Task: estimate the ML-r2SCAN result for the (100) facet of Ti$_{2}$AgSi$_{2}$ (titanium silver silicide) [C2/m].
Answer: work function 4.08 eV

Q: What does ML-r2SCAN give for the (10-1) surface of PdSnGe [C2/m]?
A: The work function is 4.42 eV.

Task: estimate the ML-r2SCAN result for a La$_{4}$Ba$_{2}$As$_{3}$O$_{2}$(310) slab [I4/mmm].
Answer: work function 2.38 eV

Task: estimate the ML-r2SCAN result for the (011) surface of Ti6MnMoC4 [Ama2].
Answer: work function 3.69 eV